Properties predicted by machine learning for materials that may not exist (not simulated directly)

Ca₃ZnO₄ in #8, substitutional Ho impurity at the Zn site by ML-r2SCAN with HSE06 band edges (remark: further charges may be stable; 4f levels left out) -> (+/0) donor level above the valence band 3.82 eV
amorphous SiO2/HfO2 with an oxide layer of 50% Ca and 50% Ti by ML-r²SCAN (remark: a learned potential made the glass; this method failed a lab check; the HfO2 is largely crystalline) -> threshold voltage shift -0.442 V
amorphous Si₀.₅₆Al₀.₄₄O₀.₉₆₅N₀.₅₄₃ by an ML model of a learned potential -> mass density (ρ) 2.78 g/cc
In0.5Ga0.5As/Al0.8125Ga0.1875Sb on InAs(001) by ML-HSE06 + spin-orbit coupling (remark: this method failed a lab check) -> conduction band lineup (Al₀.₈₁₂₅Ga₀.₁₈₇₅Sb measured from In₀.₅Ga₀.₅As) 1.26 eV